crystal  space group  system  functional  remark  result
Ga2ThBr6  Pnnm  -  ML-r2SCAN+rVV10  -  formation energy -1.33 eV/atom
crystalline TaTc gate on a-HfSiO4, with 2 interfacial O atoms per nm²  -  -  ML-DFT-r2SCAN  a learned potential made the glass  unrelaxed work of separation 1.87 J/m²
amorphous Al/Zr-doped SiO2 (13 cation % Al and 5 cation % Zr)  -  -  ML-r2SCAN+rVV10  a learned potential made the glass  Young's modulus 70 GPa
BiNa5Se4  I4  (1 2 0)-oriented surface, from the bulk band edges  ML-r2SCAN+rVV10  -  ionization energy 4.67 eV
YScPt6  P4/mmm  Pt and Y on each other's sites, charge: 0  ML-DFT-r2SCAN  -  energy to exchange two nearby atoms 2.00 eV
Sr(111)–CaF2(110) (fluorite type) interface  -  -  ML-r2SCAN+rVV10 with HSE06 band edges  -  electron barrier 1.80 eV
Ge4MnPd6Tc  P-4m2  -  ML-DFT-r2SCAN  -  estimated band gap 0.00 eV
C2Sc7Si3Ti6  Cmcm  (1 1 0)-oriented surface  ML-DFT-r2SCAN  -  adsorption energy of H by r2SCAN -1.31 eV
Ti2Pd on Si(001), with segregated Au  -  -  ML-DFT-r2SCAN  -  interface energy 0.10 J/m²
amorphous Hf88Zr12 oxynitride with 44% N  -  -  ML-r2SCAN+rVV10  a learned potential made the glass  Young's modulus 164 GPa
zinc germanate (Zn2GeO4)  Pnma  (1 0 0)-oriented surface, from the bulk band edges  ML-r2SCAN+U  -  ionization energy 7.09 eV
ordered Cd0.5Zn0.5S  P-4m2  (1 1 4)-oriented surface, from the bulk band edges  ML-DFT-HSE06  -  ionization energy 6.62 eV
InP2Se3Y6  C2/m  -  ML-r2SCAN+rVV10  -  formation energy -1.79 eV/atom
AuF9Pd2Tl  P-1  -  ML-r2SCAN and HSE06  -  static dielectric constant 7.3
Sr3Ga2O6  R-3m  -  ML-r2SCAN+U and HSE06  -  electronic permittivity 3.21
Co2Hf3Si3  Cmcm  (1 1 0)-oriented surface  an ML model of the study of adsorption in HSE06 (starting from r2SCAN+rVV10's structures)  -  adsorption energy of H by HSE06 -1.10 eV
cubic Nb3Pt(100) on top of monoclinic HfS3(001)  -  -  ML-r2SCAN+rVV10 with HSE06 band edges  this method failed a lab check  electron barrier 0.08 eV
bilayer Ti2AsSe2  -  -  ML-r2SCAN+rVV10  this method failed a lab check  work of separation 0.373 J/m²
CuO5Sm2Sr  Pnma  -  ML-DFT-r2SCAN  4f levels left out  estimated band gap 1.46 eV
monolayer α-In2Se3 (tetrahedral In down)/Os(0001)  -  -  ML-r2SCAN+rVV10 with HSE06 band edges  this method failed a lab check  electron barrier 0.13 eV
InSb2Zr5  I4/mcm  -  ML-DFT-r2SCAN  -  estimated band gap 0.00 eV
a-B-Ti-La-O (cation ratio B:Ti:La = 61:28:11)  -  -  ML-r2SCAN with HSE06's shift  a learned potential made the glass; this method failed a lab check  estimated Tauc gap 4.39 eV
Na5Zr2F13  C2/m  -  ML-DFT-r2SCAN  -  static dielectric constant 7.2
amorphous Al49Zr31Hf20 oxynitride with 79% N  -  -  ML-DFT-r2SCAN  a learned potential made the glass  static dielectric constant 19.6